Formula, Functional, Density (d) [g/cm³]
amorphous As39Sb7Se48Te6, an ML model of a learned potential, 4.5